formula & symmetry & system & theory & E_vac − E_VBM [eV] \\
\hline
C16H14 & C2/c & (2 0 -1) slab & ML-r²SCAN+rVV10 & 5.1 \\
MgY2SnN4 & Pc & (1 0 2) slab & ML-r²SCAN & 3.7 \\
Ca5La2S8 & P-3m1 & (10-10) slab & ML-r²SCAN+rVV10 & 4.9 \\
CdZn4Te5 & P3m1 & (11-20) slab & ML-r²SCAN+rVV10 & 5.4 \\
La3SbO7 & P-1 & (-2 4 1) slab & ML-r²SCAN & 5.8 \\
Rb2PbO2 & Immm & (0 1 0) slab & ML-r²SCAN & 3.3 \\
Cs2Se & Fm-3m & (111) surface & ML-r²SCAN+rVV10 & 2.7 \\
LiLa(SnO3)2 & C2/c & (0 1 0) slab & ML-r²SCAN & 6.6 \\
Al2Sn2O7 & Fd-3m & (100) surface & ML-r²SCAN & 6.7 \\
SrCeAuSb & P4/nmm & (1 0 1) slab & ML-r²SCAN & 3.2 \\
Hg3CdTe4 & P-43m & (1 0 0) slab & ML-r²SCAN+rVV10 & 5.3 \\
Na3AsClO3 & P4/n & (001) surface & ML-r²SCAN & 5.6 \\
HfGeS2I2Br4 & P21 & (10-2) surface & ML-r²SCAN+rVV10 & 6.4 \\
Na6Sn2Se7 & C2/c & (1 0 1) slab & ML-r²SCAN+rVV10 & 5.0 \\
Rb2AgBiBr6 & Fm-3m & (110) surface & ML-r²SCAN & 6.0 \\
Cs3LiHf11Se24 & P-1 & (010) surface & ML-r²SCAN+rVV10 & 4.3 \\
LiAgIn2S4 & I-4 & (1 0 0) slab & ML-r²SCAN+rVV10 & 6.1 \\
LaBeAl3SiN6 & P2_1 & (0 0 1) slab & ML-r²SCAN & 4.5 \\
zircon-type YVO4 & - & (1 0 0) slab & ML-r²SCAN & 7.6 \\
Bi2MnScO6 & C2/c & (1 1 0) slab & ML-r²SCAN & 4.5 \\
Rb9ZnFe2B15O30 & R-3m & (01-12) slab & ML-r²SCAN & 2.7 \\
C14H24O2 & P2_1 & (1 0 0) slab & ML-r²SCAN+rVV10 & 5.1 \\
AgIn2AsTe2 & I-4m2 & (1 0 1) slab & ML-r²SCAN & 5.2 \\
AgZnGaS3 & C222_1 & (0 1 0) slab & ML-r²SCAN+rVV10 & 6.2 \\
Ca2Pb2O5(OH)2·H2O & Fdd2 & (1 0 0) slab & ML-r²SCAN & 6.2 \\
Be7BO7N & P3m1 & (11-20) slab & ML-r²SCAN & 6.0 \\
AgLi2ScF6 & Fm-3m & (1 0 0) slab & ML-r²SCAN & 6.2 \\
C16H16ClNO2S2 & Pc & (010) surface & ML-r²SCAN & 5.1 \\
LiBa2Zn2As3 & P6_3/mmc & (0001) slab & ML-r²SCAN+rVV10 & 3.6 \\
Na2Sb4S7 & C2/c & (1 1 0) slab & ML-r²SCAN+rVV10 & 5.2 \\
Ra(OH)2 & Pnma & (013) surface & ML-r²SCAN & 4.7 \\
AlSbBr6 & C2/m & (2 0 -1) slab & ML-r²SCAN+rVV10 & 6.9 \\